Machine-learning estimates, not calculations

MnPd(001) covered by LiPb(10-11) by estimated r2SCAN+rVV10 => work of separation per unit area 2.16 J/m²
Pm-3m NdCd(110) on Cmc21 Ge2ON2(110) by estimated r2SCAN+rVV10 (remark: this method failed a lab check: work of separation) => work of separation per unit area 2.54 J/m²
HoHg(100) covered by NbB(010) by estimated r2SCAN+rVV10 => work of separation per unit area 3.49 J/m²
YGe(111) covered by Co2MnSi(110) by estimated r2SCAN+rVV10 => work of separation per unit area 2.65 J/m²